Neural-network predictions for possibly hypothetical materials

Calculations on C on the N site in rock-salt aluminum nitride (Δμ at the growth limit of lowest defect ΔHf) with ML-r²SCAN with HSE06 band edges (remark: further charges may be stable) yield a formation energy with the Fermi level at midgap of 0.17 eV.

With an ML model of the study of a defect (r²SCAN, against HSE06's band edges), we obtain for Zn on the Nd site in BaNd2Ir2H12Te (P-3m1) (remark: further charges may be stable) a mid-gap defect formation energy in the most favourable chemical-potential limit of 2.69 eV.

Calculations on interstitial Na in Cu5Be2B5Te12 (I-4) with an ML model of the study of a defect (r²SCAN+rVV10, against HSE06's band edges) (remark: further charges may be stable) yield a mid-gap defect formation energy in the most favourable chemical-potential limit of 2.59 eV.

With ML-r²SCAN with HSE06 band edges, we obtain for S vacancy in La4Ti3O8S4 (C2) (in the growth that favours it most) (remark: further charges may be stable) a formation energy with the Fermi level at midgap of -0.45 eV.

Calculations on P on Si's site in La2Si2O7 (C2/m) (in the growth that favours it most) with ML-r²SCAN with HSE06 band edges (remark: further charges may be stable) yield a formation energy with the Fermi level at midgap of -0.03 eV.

With an ML model of the study of a defect (r²SCAN+rVV10, against HSE06's band edges), we obtain for Ni on the Ag site in AgCdBeInS4 (Pc) (remark: further charges may be stable) a mid-gap defect formation energy in the most favourable chemical-potential limit of 0.55 eV.

Calculations on N on O's site in CaGa2O4 (P21/c) (in the growth that favours it most) with ML-r²SCAN with HSE06 band edges (remark: further charges may be stable) yield a formation energy with the Fermi level at midgap of 2.34 eV.

Calculations on the Na interstitial in ZnGeO3 (zinc metagermanate) (R3c) with an ML model of the study of a defect (r²SCAN, against HSE06's band edges, with one trapped carrier's self-interaction removed) (remark: further charges may be stable) yield a mid-gap defect formation energy in the most favourable chemical-potential limit of 2.69 eV.

With an ML model of the study of a defect (r²SCAN+rVV10, against HSE06's band edges), we obtain for F on the N site in WSi2N4 (R3m) (remark: further charges may be stable) a mid-gap defect formation energy in the most favourable chemical-potential limit of 2.80 eV.

With ML-r²SCAN with HSE06 band edges, we obtain for a missing S atom in SrCeV2S8 (I-4m2) (Δμ at the growth limit of lowest defect ΔHf) (remark: further charges may be stable) a formation energy with the Fermi level at midgap of 0.83 eV.

With ML-r²SCAN with HSE06 band edges, we obtain for Sb on S's site in PtGeS (Pca21) (in the growth that favours it most) (remark: further charges may be stable) a formation energy with the Fermi level at midgap of 1.08 eV.

Calculations on a Sb interstitial in AlSb (aluminum antimonide) (Δμ at the growth limit of lowest defect ΔHf) with ML-r²SCAN with HSE06 band edges (remark: further charges may be stable) yield a formation energy with the Fermi level at midgap of 3.33 eV.

Calculations on Cr on the Ga site in Ca5Ga6O14 (Cmc21) with an ML model of the study of a defect (r²SCAN, against HSE06's band edges) (remark: further charges may be stable) yield a mid-gap defect formation energy in the most favourable chemical-potential limit of 0.61 eV.

Calculations on antisite Sb on the S sublattice in SrSb2S4 (P21/c) (Δμ at the growth limit of lowest defect ΔHf) with ML-r²SCAN+rVV10 with HSE06 band edges (remark: further charges may be stable) yield a formation energy with the Fermi level at midgap of 1.34 eV.

With ML-r²SCAN+rVV10 with HSE06 band edges, we obtain for antisite F on the Bi sublattice in BaMgBiF (P4/nmm) (Δμ at the growth limit of lowest defect ΔHf) (remark: further charges may be stable) a formation energy with the Fermi level at midgap of 1.51 eV.

Calculations on a Si interstitial in CdSiAs2 (cadmium silicon arsenide) (I-42d) (Δμ at the growth limit of lowest defect ΔHf) with ML-r²SCAN with HSE06 band edges (remark: further charges may be stable) yield a formation energy with the Fermi level at midgap of 3.54 eV.